Estimated by a model fitted to DFT

Formula, Functional, Remark, Result
cubic LuPd(110)/pyrite-type PdAs2(100) junction, estimated r2SCAN+rVV10, -, interface separation energy 2.51 J m⁻²
fcc Pb(110)/InSe(0001) (P63/mmc) junction, estimated r2SCAN+rVV10, this method failed a lab check: work of separation, interface separation energy 0.35 J m⁻²
Al-terminated 211 MAX-type Nb2AlC(0001)/Pt3Sn(111) interface, estimated r2SCAN+rVV10, "this method has passed no lab check, and failed one on pairs that react", work of interfacial separation per unit area 3.96 J m⁻²
F-43m BN(110) on F-43m CdTe(110), estimated r2SCAN+rVV10, -, interface separation energy 0.3 J m⁻²
cubic SrMg(100)/hexagonal InGaO3(11-20) junction, estimated r2SCAN+rVV10, this method failed a lab check: work of separation, interface separation energy 3.17 J m⁻²
α2-Ti3Al(20-21)/rhombohedral CuRhO2(11-20) junction, estimated r2SCAN+rVV10, this method failed a lab check: work of separation, interface separation energy 5.73 J m⁻²
orthorhombic PdGe(101)/cubic Mg2Sn(111) junction, estimated r2SCAN+rVV10, this method failed a lab check: work of separation, interface separation energy 1.6 J m⁻²
rhombohedral Pt3Te4(0001)/tetragonal BaTiO3(100) junction, estimated r2SCAN+rVV10, this method failed a lab check: work of separation, interface separation energy 0.48 J m⁻²
hcp Os(10-10)/cubic ZnGa2O4(100) junction, estimated r2SCAN+rVV10, this method failed a lab check: work of separation, interface separation energy 2.14 J m⁻²
In2O3(01−12) (corundum type)/Pd(111) interface, estimated r2SCAN+rVV10, this method failed a lab check: a work of adhesion's change between two substrates, work of interfacial separation per unit area 1.8 J m⁻²
bcc Mo(100)/cubic Rb2S(111) junction, estimated r2SCAN+rVV10, this method failed a lab check: work of separation, interface separation energy 0.66 J m⁻²
tetragonal YSi2(001)/rhombohedral La2GeI2(0001) junction, estimated r2SCAN+rVV10, this method failed a lab check: work of separation, interface separation energy 0.34 J m⁻²
monoclinic Ni3Sn4(100)/tetragonal CuAu(110) junction, estimated r2SCAN+rVV10, -, interface separation energy 2.52 J m⁻²
cubic VN(100)/fcc Rh(100) junction, estimated r2SCAN+rVV10, -, interface separation energy 3.23 J m⁻²
X2 oxyorthosilicate-type Y2SiO5(−111)/RuAl(110) interface, estimated r2SCAN+rVV10, this method failed a lab check: a work of adhesion's change between two substrates, work of interfacial separation per unit area 1.22 J m⁻²
Y(0001) on NbC(001) (rock salt structure), estimated r2SCAN+rVV10, "this method has passed no lab check, and failed one on pairs that react", work of interfacial separation per unit area 2.86 J m⁻²